Estimates, from a fitted model

Columns: ML-estimated forbidden gap [eV]; ML-estimated volume per atom [Å^3]; ML-estimated Young's modulus [GPa]; ML-estimated Debye temperature θ_D [K]
Bi₃GaS₆ 1.44, 24, 49.7, 203
LiSbTe₂S (R3m, rhombohedral) 0.74, 27, 29.5, 174
Hg₀.₃Cd₀.₇Te 0.73, 33, 38.7, 150
Ga₃Si₀.₉₄Ge₀.₀₆Ag₃Se₈ 2.17, 24, 48.7, 202
Ba₂MgS₃ (Pnma, orthorhombic) 3.60, 28, 65, 265
RbCd(BS2)3 3.13, 23, 25.4, 201
Ca₂Sb₁.₇P₀.₃S₅ 2.05, 25, 45.5, 251
Ag₂BeSiTe₄ 1.84, 27, 49.7, 190
Rb₂NaGeSbBr₈ 2.23, 35, 15.0, 129
NaBi0.94Tb0.06Se2 0.68, 27, 51, 202
SrBi₀.₉₈Fe₀.₀₂ClO₂ 3.23, 19.8, 58, 223
LiAs₂AgSe₄ (I4̄2d, tetragonal) 1.50, 23, 34.6, 189
RbMgBiSe₃ 1.25, 30, 37.3, 173
Ga2.25CuTe5As0.75 0.81, 29, 50, 203
ZnCrFe₆B₂O₁₃ 1.73, 10.1, 160, 540
CsZn₀.₅₂W₁.₄₈O₆ 3.93, 16.6, 65, 242